Estimated by a model fitted to DFT

| Compound | Functional | Remark | Work per unit area to separate the interface into two free surfaces [J m⁻²] |
|---|---|---|---|
| cubic LaZn (110)/orthorhombic IrGe (001) junction | ML-estimated r²SCAN+rVV10 | - | 2.86 |
| cubic PmPo (100)/hexagonal AlN (10-10) junction | ML-estimated r²SCAN+rVV10 | this method failed a lab check: work of separation | 1.13 |
| cubic LaBi (100)/tetragonal Ba<sub>3</sub>SiO<sub>5</sub> (001) junction | ML-estimated r²SCAN+rVV10 | this method failed a lab check: work of separation | 0.73 |
| cubic CaO (100)/orthorhombic Pb<sub>3</sub>O<sub>4</sub> (100) junction | ML-estimated r²SCAN+rVV10 | - | 0.82 |